Read every value below as a machine-learned estimate of what the stated method would give, not as a calculation or measurement. Some random noise has been added.

We report the ML-r2SCAN work of separation after relaxation for the TiN(001)/C49-type TiSi2(111) boundary decorated with 1.3e15 atoms/cm² of O (remark: not checked against measurements) as 0.1 J/m2.
The ML-r2SCAN functional places the dopant segregation energy (positive if the dopant prefers the semiconductor interior to every interface site) for Ta at an interstitial site at the SiGe(001) face beneath a layer of Sb (arsenic type) (remark: an idealized interface) at about -1.33 eV.
The ML-r2SCAN functional places the segregation energy (dopant energy at the best interface site minus that inside the semiconductor) for the Zn_Si substitutional defect at the boundary between SiGe(001) and a film of amorphous SrO (remark: an idealized interface; a learned potential made the glass) at -0.3 eV.
For reference, the ML-r2SCAN solute segregation energy (energy with the dopant at its preferred interface site less that with it in the semiconductor) for one C atom in place of a host Si atom at the plane of contact between MoB and SiGe(001) (remark: an idealized interface) is about -0.7 eV.
For interstitial Cu and F on the O sublattice on neighbouring sites in GeO2 (P42/mnm), we find the ML-HSE06 neutral complex binding energy to be about 0.1 eV.
Note that the ML-HSE06 pair binding energy (neutral charge states, negative if unbound) for an extra Sc atom between lattice sites with substitutional Co on the Si site as its nearest neighbour in SiGe is 2.5 eV.
We report the ML-r2SCAN dopant segregation energy for Cu (fcc) on Si(111) with the C interstitial at the interface (remark: an idealized interface) as -2.1 eV.
The segregation energy per dopant atom obtained with ML-r2SCAN for substitutional Se at the interface that Si(111) forms with Hf5Si3 (remark: an idealized interface) is -2.3 eV.
As for Cd(0001) on rock salt-type CaO(110) with an amount of Zr equivalent to 1/2 ML trapped beneath the film (remark: this method failed a lab check: a work of adhesion's change between two substrates), the work of separation (relaxed, with the impurity staying on whichever surface gives the lower energy) with ML-r2SCAN+rVV10 comes out at about 2.25 J/m².
The ML-HSE06 number for the neutral binding energy (referenced to the two isolated neutral defects, positive if pairing is favoured) of the 1NN complex of an extra Li atom between lattice sites with substitutional N on the Sb site in zinc-blende GaSb is 0.4 eV.
Here the binding energy (neutral pair relative to its separate neutral parts, positive if bound) for an extra F atom between lattice sites next to one Be atom in place of a host W atom in bulk 2H-WSe2 is given by ML-HSE06 as 1.2 eV.
Checked the ML-HSE06 defect binding energy (pair and separate parts all uncharged, positive means bound) for a single Ga atom replacing Ge as a nearest neighbour of an extra Cl atom between lattice sites in germanium and got 0.8 eV.
Density functional theory with ML-HSE06 puts the pair binding energy for a substitutional Zn atom immediately neighbouring a single Nb atom replacing Ge in Ge (remark: all defects neutral) at 0.59 eV.
The work of separation that ML-r2SCAN assigns to Ru(0001) bonded to HfO2(001) (baddeleyite structure) with 2.5e14 N atoms per square centimetre in between (remark: not checked against measurements) is 1.24 J/m².
As for a dopant-vacancy complex of composition CIn2V in silicon, the total binding energy (fully separated minus clustered, neutral charge states throughout) with ML-HSE06 comes out at about 4.1 eV.
As for a dopant-vacancy complex of composition BeV in Ge (Fd-3m) after capturing interstitial Ta (remark: all defects neutral), the interstitial-to-cluster binding energy with ML-HSE06 comes out at 3.4 eV.
For reference, the ML-HSE06 neutral-interstitial binding energy for the Zr interstitial held at the vacancy-centred B3V cluster in Ge is 5.02 eV.
